These calculated values have been blurred a little, so none is exact

Formula	Space group	System	Theory	Remark	Result
wurtzite ZnO	-	single Zn vacancy and Mg substituting for Zn on neighbouring sites	approximate HSE06	-	binding energy (attraction positive) for Mg_Zn(0) + v_Zn(0) → Mg_Zn–v_Zn(0) 0.19 eV
InGaZnO4	P2/m	Zn substituting for Ga beside substitutional W on the In sublattice, an ordered alloy	approximate HSE06	-	defect-pair binding energy for W_In(+2) + Zn_Ga(-1) → W_In–Zn_Ga(+1) 0.11 eV
diamond cubic Si	-	one Au atom in place of a host Si atom in the first coordination shell of Li at an interstitial site	approximate HSE06	-	ε(0/-1) above the valence band maximum 0.37 eV
θ-Al2O3	C2/m	vacancy of Al next to a vacancy of O	approximate HSE06	-	stabilization energy of the pair in v_Al(-2) + v_O(+2) → v_Al–v_O(0) 4.13 eV
rutile GeO2	-	Ge vacancy in the first coordination shell of substitutional Sb on the Ge site	approximate HSE06	the host may rearrange around Sb_Ge–v_Ge(0); the host may rearrange around v_Ge(-1); v_Ge can rearrange into a lower defect	pair binding energy (Sb_Ge(+1) + v_Ge(-1) → Sb_Ge–v_Ge(0)) 1.5 eV
wurtzite BeO	P63mc	vacant O site beside substitutional B on the Be sublattice	approximate HSE06	B_Be–v_O(-5) can rearrange into a lower defect; B_Be–v_O(-5) is lower with its parts further apart; some electrons of B_Be–v_O(-5) may be the host's own; B_Be–v_O(-5) may not be converged; B_Be–v_O can rearrange into a lower defect	fixed-charge binding energy (q = -5) 0.51 eV
Hf0.5Zr0.5O2 in hafnia's polar orthorhombic form, with Hf and Zr in alternate (001) planes	-	complex of a single O vacancy and a single Al atom replacing Hf at nearest-neighbour separation	approximate HSE06	-	transition level above valence band (-1/-3) 5.39 eV
ceria (CeO2)	Fm-3m	nearest-neighbour pair of an empty O lattice site and one Sc atom in place of a host Ce atom	approximate HSE06	a lower state of Sc_Ce–v_O(0) may be missing; a lower state of v_O(0) may be missing	charge-neutral pair binding energy 2.95 eV
zinc-blende GaAs	F-43m	complex of Cu replacing a Ga atom and Si substituting for Ga	approximate HSE06	-	binding energy (positive if they attract) (Cu_Ga(-2) + Si_Ga(+1) → Cu_Ga–Si_Ga(-1)) 0.34 eV
InGaAs2	P-4m2	Ru_i [+1], ordered zinc-blende, unpaired electrons: 1	approximate HSE06	The search reached its limit of time before it had tried every likely hop, so a lower path is likelier than usual	rate-limiting migration barrier (within the (0 0 1) plane) 0.99 eV
wurtzite GaN	-	one In atom in place of a host Ga atom next to substitutional Be on the Ga site	approximate HSE06	-	binding energy (positive if they attract) (Be_Ga(0) + In_Ga(0) → Be_Ga–In_Ga(0)) -0.3 eV
tetragonal SrTiO3	-	vacancy on the Sr site	approximate HSE06	sensitive to the host's soft mode; the perfect host can distort, which the reference lacks; the host may rearrange around v_Sr(0)	location of ε(0/-2) above the valence band edge 1.32 eV
monoclinic HfO2	-	carbon at an oxygen site paired with tungsten substituting for hafnium	approximate HSE06	C_O–W_Hf can rearrange into a lower defect	binding energy (attraction positive) for C_O(-2) + W_Hf(+1) → C_O–W_Hf(-1) 2.3 eV
SiGe, ordered as zinc blende (the real alloy is random)	-	interstitial H immediately neighbouring the P-on-Ge substitution	approximate HSE06	at or just beyond a band edge in HSE06	transition level above valence band (+2/0) -0.12 eV
2H-WS2	P63/mmc	H atom at an interstitial site	approximate HSE06	-	transition level below conduction band (0/-1) 0.25 eV
wurtzite AlN	-	substitutional B on the Al site in the first coordination shell of an extra N atom between lattice sites	approximate HSE06	-	binding energy (positive if they attract) (B_Al(0) + N_i(-1) → B_Al–N_i(-1)) 1.64 eV